Estimates, from a fitted model

For each compound: ML-estimated refractive index n; ML-estimated melting temperature [K]; ML-estimated Debye temperature [kelvins]; ML-estimated E_g [electronvolts]
Ca3WBr2O5: 1.81, 1468, 270, 4.1
Er2O14SeTe4: 2.03, 1126, 270, 3.9
Ag5Al3F14: 1.53, 887, 290, 4.8
SrTiAg7AsSe9: 2.98, 998, 170, 0.9
K2Ba2Pt2S7O28: 1.72, 853, 300, 2.5
Ba2ErO3F [No. 107]: 1.88, 2034, 300, 5.1
Pb0.552Cd0.273Sr0.175F1.8Al0.2: 1.78, 1008, 240, 3.9
SrY2S4: 2.36, 1942, 320, 3.0
WS0.7Te1.3: 4.06, 1457, 180, 0.9
Pb0.3Mn1.7Te3O8 [No. 15]: 2.06, 1063, 260, 3.0
AlAs3O9: 1.68, 1063, 420, 5.0
HoK5Na2O20P6: 1.54, 1173, 390, 6.9
Yb3Ga5O12: 1.93, 2124, 510, 3.7
TbBaPO: 2.71, 2047, 280, 1.6
Cs2Ca2(TeO4)3: 1.81, 1496, 360, 3.3
Tm2RuO5 [Pnma]: 2.45, 2112, 410, 0.76
RbEuF3: 1.48, 1278, 250, 3.0
TlBrF6: 1.63, 406, 160, 3.5
Mg(ORb)2: 1.69, 1204, 280, 4.1
Pb0.94Sr0.06Zr0.4Ti0.6O3: 2.49, 1450, 310, 3.7
LuPSe4: 2.65, 1186, 180, 1.9
K0.9Na0.1I: 1.68, 871, 130, 5.8
NiSiF6: 1.42, 992, 490, 6.0
GaTlS3: 2.48, 915, 200, 2.3